Estimates, from a fitted model

# ML-estimated band-gap energy [electronvolts]; ML-estimated formation enthalpy [eV/atom]
HI0.9F0.1, 4.37 -0.23
GaAs0.94Bi0.06, 1.04 -0.38
BaHfO8P2, 6.51 -3.21
HfSnSe4, 0.97 -0.94
Sn0.25SPb0.75, 0.89 -0.50
DyV2BO8, 3.32 -2.85
AlAs0.07P0.93, 2.37 -0.80
Ca3Si2SnO5, 2.78 -2.70